The following values are all machine-learning estimates of the named functional's results, rather than calculations or measurements. Some random noise has been added.

The ML-HSE06 result for the pair binding energy (neutral charge states, negative if unbound) of a pair of adjacent defects in SiGe (F-43m) comprising an interstitial Mn atom and an interstitial Ru atom is 0.8 eV.
Note on the Ru_i defect adjacent to the Ni interstitial in silicon: association energy (energy released on pairing, with all species neutral) with ML-HSE06 is 1.43 eV.
The short answer is that the ML-HSE06 interstitial binding energy (relative to the existing neutral cluster and a distant neutral interstitial, positive if bound) for the complex formed when one C atom in an interstitial position joins the dopant-decorated vacancy P3V in silicon is about 2.29 eV.
Next is a single Na atom replacing Ge immediately neighbouring N occupying one Si site in SiGe, ordered as zinc blende (the real alloy is random), where ML-HSE06 puts the binding energy (neutral pair relative to its separate neutral parts, positive if bound) at 2.8 eV.
Property: pairwise binding energy; system: the first-neighbour pair formed by Ag substituting for Si and Ag on the Ge sublattice in SiGe, ordered as zinc blende (the real alloy is random) (remark: all defects neutral); ML-HSE06 value: 0.70 eV.
Using ML-HSE06, we find that the defect-defect binding energy for a single S atom replacing Ge adjacent to the Ta-on-Si substitution in SiGe (F-43m) (remark: all defects neutral) is about 2.0 eV.
The defect-defect binding energy for the Au_Si substitutional defect next to interstitial H in SiGe (F-43m) (remark: all defects neutral), according to ML-HSE06, is 1.4 eV.
ML-HSE06 predicts the association energy (energy released on pairing, with all species neutral) for SiGe (F-43m) with Ga at a site normally held by Ge sitting right next to W at a site normally held by Ge to be 0.5 eV.
As for substitutional Li on the Ge site paired with a single Cu atom replacing Ge at nearest-neighbour distance in SiGe (F-43m) (remark: all defects neutral), the pairwise binding energy with ML-HSE06 comes out at about 0.9 eV.
Our ML-HSE06 estimate of the neutral-pair binding energy for the nearest-neighbour configuration of one Ti atom in an interstitial position and the F interstitial in Ge is 1.7 eV.
ML-HSE06 predicts the defect-pair binding energy (all species neutral, positive for attraction) for substitutional Sr on the Si site in the first coordination shell of an extra Cr atom between lattice sites in SiGe, ordered as zinc blende (the real alloy is random) to be 2.1 eV.
In this work, the capture energy (drop in energy on adding one neutral interstitial to the neutral cluster) for the O_i defect bound to the vacancy-dopant cluster Mg2V in Si at the ML-HSE06 level is 2.67 eV.
The ML-HSE06 functional places the neutral complex binding energy for a single S atom replacing Si as a nearest neighbour of Fe substituting for Ge in SiGe, ordered as zinc blende (the real alloy is random) at 1.9 eV.
This section concerns the 1NN complex of one F atom in an interstitial position with substitutional Al on the Si site in SiGe, ordered as zinc blende (the real alloy is random), whose binding energy (separated minus paired, all defects neutral) in ML-HSE06 is 0.89 eV.
For SiGe, ordered as zinc blende (the real alloy is random) with Se on the Ge sublattice sitting right next to the V_Ge defect, we find the ML-HSE06 neutral-pair binding energy to be 2.60 eV.
The ML-HSE06 functional places the defect-pair binding energy (all species neutral, positive for attraction) for silicon containing one Pd atom in place of a host Si atom and substitutional Cl as nearest neighbours at 2.4 eV.
We consider the 1NN complex of one Li atom in an interstitial position with a single Hf interstitial in germanium, for which the ML-HSE06 neutral-pair binding energy is 0.67 eV.
With the ML-HSE06 functional, the interstitial trapping energy (energy before capture minus energy after, neutral charge states throughout) for the defect in germanium made by adding Pd at an interstitial site to a monovacancy with three C substituted in its first shell works out to 2.93 eV.
